# Predictions of a model fitted to DFT for known or invented materials

According to ML-r2SCAN+rVV10, the Te(10-10)/Rb2Te(111) interface (remark: this method failed a lab check) has a work of separation of 0.3 J/m².

According to ML-r2SCAN, with HSE06's ε∞, monoclinic YCu3O6 [C2/m] has a static dielectric constant of 13.

According to ML-r2SCAN, hexagonal Hf2TiB3 [P63/mmc] has a predicted band gap of 0.0 eV.

At the ML-r2SCAN level, a (001)-oriented orthorhombic YFe11Si surface [Pmma] shows a work function of 3.8 eV.

According to ML-r2SCAN, a (301)-oriented orthorhombic Pd2TiO6 surface [Pnnm] has an ionization energy of 7.0 eV.

At the ML-r2SCAN+rVV10 level, KPOF5 [P-1] shows a hole mass of 25 m_e.

According to ML-r2SCAN, a (10-11)-oriented rhombohedral SiB2S3 surface [R-3m] has an ionization energy of 5.4 eV.

According to ML-r2SCAN+rVV10, a (0001)-oriented trigonal B(OH)3 surface [P312] has an ionization energy of 6.8 eV.

According to ML-DD-RSH-CAM, H at an interstitial site in tetragonal cadmium tin phosphide (CdSnP2) [I-42d] (remark: further charges may be stable) has a transition level above valence band (+1/0) of 1.2 eV.

At the ML-r2SCAN+rVV10 with HSE06 band edges level, Au(001) on YTaO4(−111) (M′-fergusonite structure) shows an electron barrier of 2.3 eV.

At the ML-r2SCAN level, amorphous Si55Co36P9 oxide (remark: a learned potential made the glass) shows a static dielectric constant of 5.6.

According to ML-r2SCAN+rVV10, the Hf3Ti2 homobilayer (remark: this method failed a lab check) has a work of separation of 0.38 J/m².

According to ML-HSE06, monoclinic RhZn3As3 [C2/m] has a predicted band gap of 0.0 eV.

At the ML-r2SCAN level, tetragonal Hf2Co2SnTe [P-4m2] shows a mean lattice thermal conductivity with one isotope of each element at 300 K by the Boltzmann equation in r2SCAN of 19 W/(m K).

According to ML-r2SCAN, a (001)-oriented monoclinic Pb3CdW4O14 surface [C2] has a surface energy of 0.7 J/m2.

At the ML model of a dielectric-dependent hybrid with spin–orbit coupling level, the La0.5Y0.5Al0.5Sc0.5O3/PbSn0.5Ti0.5O3 heterojunction grown on BaZrO3(001) (remark: this method failed a lab check) shows an electron barrier from the first layer into the second of -2.1 eV.

At the ML-r2SCAN level, Zr2PbO6 [P42/mnm] (temperature: 300) shows a mean lattice thermal conductivity with one isotope of each element at 300 K by the Boltzmann equation in r2SCAN of 10 W/(m K).

According to ML-r2SCAN, trigonal KNa3Li4(O2)4 [P-3m1] has a hole mass of 4 m_e.

According to ML-r2SCAN and HSE06, AuNd2IrO6 [P21/c] has an electronic permittivity of 6.8.

According to ML-HSE06, a (101)-oriented tetragonal AgLuF4 surface [I41/amd] (from the bulk band edges) has an ionization energy of 7.8 eV.

At the ML-HSE06 level, trigonal Lu6Mn3GaTe4S [P3] shows a predicted band gap of 0.0 eV.

According to ML-r2SCAN with hybrid band edges, 4H-SiC with an a-Ho0.7Sn0.3O1.65 overlayer (remark: a learned potential made the glass; this method failed a lab check; 4f levels left out) has an electron barrier of -0.7 eV.

According to ML-r2SCAN with HSE06 band edges, substitutional Al on the In site in cubic spinel AgIn5S8 [F-43m] (under the most favorable growth conditions for the defect) (remark: further charges may be stable) has a formation energy with Fermi level in mid gap of 0.0 eV.

According to ML-r2SCAN, tetragonal yttrium thiophosphate (YPS4) [I41/acd] (temperature: 300 K) has an isotopically pure lattice thermal conductivity of 1.5 W/(m K).